# Output of a DFT surrogate for possibly hypothetical materials

ML-RPBE predicts that a Ge2 K1 Pt2(114) slab (#139) has a RPBE adsorption energy of H of -0.08 eV.
ML-r2SCAN gives a Ga1 Mo15 W16(130) slab (#71) an E_ads(C) from r2SCAN of 0.83 eV.
ML-r2SCAN gives a lanthanum aluminate(112) slab (#62) an E_ads(H) from r2SCAN of 0.91 eV.
an ML model of the study of adsorption in HSE06 (starting from r2SCAN's structures) predicts that a Cu2 La2 Ru1(100) slab (#63) has a HSE06-calculated sulfur adsorption energy ΔE_S of -3.13 eV.
an ML model of the study of adsorption in HSE06 (starting from r2SCAN+rVV10's structures) predicts that a Br3 Nb1 S1(010) slab (#13) has a HSE06-calculated hydrogen adsorption energy ΔE_H of 1.26 eV.
an ML model of the study of adsorption in HSE06 (starting from r2SCAN's structures) gives the (0001) surface of Ni2Ga (P-62m) a HSE06-calculated carbon adsorption energy ΔE_C of 2.37 eV.
ML-RPBE gives the (10-10) surface of NiPd2 (P63/mmc) a RPBE adsorption energy of O of 0.91 eV.
ML-RPBE predicts that a Pb1 Pt2 Se2 Sn1(001) slab (#4) has a RPBE adsorption energy of S of 0.24 eV.
ML-RPBE predicts that a Bi8 Hg7 In1 Te8(101) slab (#12) has an energy of adsorption of CO (GGA-RPBE) of -0.02 eV.
ML-r2SCAN gives a Cu7 Ti6 Y1(131) slab (#12) a ΔE_NH3* (r2SCAN) of -1.33 eV.
an ML model of the study of adsorption in HSE06 (starting from r2SCAN's structures) predicts that an Ir1 Ni2 Pt1(11-20) slab (#166) has a HSE06-calculated hydrogen adsorption energy ΔE_H of -0.76 eV.
ML-RPBE gives a Mo1 N4 Ti4(001) slab (#87) a RPBE adsorption energy of N of -1.95 eV.